Surrogate-model predictions for real and hypothetical materials (not calculations):

| Compound | Space group | Functional | Remark | Result |
|---|---|---|---|---|
| SrMn2(P2O7)2 | P-1 | ML-r²SCAN+U and HSE06 | - | largest ω_LO among the polar modes 1292 cm⁻¹ |
| Ba4Rh3Zn | Pmm2 | ML-DFT (r2SCAN) | - | stiffness matrix element C66 13 GPa |
| Ca3Be7In7Ga3Au8 | C2/m | ML-DFT (r2SCAN) | - | interband contribution to ε_2 at 1.25 eV 32 |
| Sr2Cu4ZnAl3 | P-4m2 | ML-DFT (r2SCAN) | probably metallic, and in good metals electrons carry most of the heat | lower limit of lattice thermal conductivity 0.65 W m⁻¹ K⁻¹ |